Learned estimates of DFT results for possibly hypothetical materials.

## Co5RhPt2 (I4mm)
ML-DFT (r2SCAN) results
plasma frequency: 5.55 eV

## tetragonal intermetallic La4Sr5 (No. 139)
ML-DFT (r2SCAN) results
plasma frequency: 1.58 eV

## tetragonal intermetallic Ba5Al3 (No. 140)
ML-DFT (r2SCAN) results
plasma frequency: 1.61 eV

## YRhGe2 (R-3m)
ML-DFT (r2SCAN) results
plasma frequency: 4.13 eV

## orthorhombic intermetallic HfIn2Al10 (No. 63)
ML-DFT (r2SCAN) results
plasma frequency: 4.57 eV

## hexagonal intermetallic Sc13Ni4Pt (No. 186)
ML-DFT (r2SCAN) results
plasma frequency: 1.19 eV

## Ta2Se3 (Cc)
ML-r2SCAN, from the Fermi surface results
mean plasma frequency: 1.39 eV

## monoclinic Y3Cu2SiAg6Pd6 (No. 12)
ML-DFT (r2SCAN) results
plasma frequency: 3.94 eV

## Hf2PdZn6 (P-3m1)
ML-DFT (r2SCAN) results
plasma frequency: 4.14 eV

## tetragonal intermetallic Sc5Co4Sn (No. 123)
ML-DFT (r2SCAN) results
plasma frequency: 3.44 eV

## tetragonal uranium gallium aluminum carbide (U2GaAlC) (No. 123)
ML-DFT (r2SCAN) results
plasma frequency: 2.68 eV

## monoclinic intermetallic Ba6Mg2Ga27Pd12 (No. 8)
ML-DFT (r2SCAN) results
plasma frequency: 3.21 eV

## VCoFe (Cm)
ML-DFT (r2SCAN) results
plasma frequency: 3.82 eV

## Zr4S2Bi (R-3m)
ML-DFT (r2SCAN) results
plasma frequency: 2.93 eV

## tetragonal indium magnesium nitride (In4MgN4) (No. 87)
ML-DFT (r2SCAN) results
plasma frequency: 2.97 eV

## orthorhombic intermetallic Nb4FeAg3 (No. 47)
ML-DFT (r2SCAN) results
plasma frequency: 4.22 eV

## monoclinic lanthanum zinc arsenide (La3Zn2As6) (No. 12)
ML-DFT (r2SCAN) results
plasma frequency: 4.19 eV

## orthorhombic intermetallic SrPtMg (No. 25)
ML-DFT (r2SCAN) results
plasma frequency: 3.92 eV

## tetragonal ordered Hf0.2Zr0.8Mg (No. 123)
ML-DFT (r2SCAN) results
plasma frequency: 2.88 eV

## cubic scandium indium germanide (Sc2InGe) (No. 199)
ML-r2SCAN, from the Fermi surface results
mean plasma frequency: 2.32 eV

## orthorhombic intermetallic ZrMo16Pt7Rh8 (No. 47)
ML-DFT (r2SCAN) results
plasma frequency: 4.73 eV

## tetragonal intermetallic SnZr2Ir3 (No. 123)
ML-DFT (r2SCAN) results
plasma frequency: 4.80 eV

## rhombohedral intermetallic Ba5Ni14Sn30Au3 (No. 166)
ML-DFT (r2SCAN) results
plasma frequency: 3.07 eV

## monoclinic yttrium indium silicide (Y4InSi) (No. 11)
ML-DFT (r2SCAN) results
plasma frequency: 1.59 eV

## triclinic AlZn2Ni6B6Ir3 (No. 1)
ML-DFT (r2SCAN) results
plasma frequency: 2.55 eV

## monoclinic intermetallic La10ScZn22Cr6 (No. 6)
ML-DFT (r2SCAN) results
plasma frequency: 1.64 eV

## trigonal intermetallic MgPd6Cu2 (No. 164)
ML-DFT (r2SCAN) results
plasma frequency: 4.64 eV

## orthorhombic intermetallic NbRuAuPt (No. 47)
ML-DFT (r2SCAN) results
plasma frequency: 3.60 eV

## LaMgPdB2 (Imm2)
ML-DFT (r2SCAN) results
plasma frequency: 3.98 eV

## NdCr2Si2 (I4/mmm)
ML-DFT (r2SCAN) results
plasma frequency: 2.97 eV

## tetragonal intermetallic Sr2Au5Zn2 (No. 123)
ML-DFT (r2SCAN) results
plasma frequency: 5.54 eV

## SrIrSi (Cmce)
ML-DFT (r2SCAN) results
plasma frequency: 2.84 eV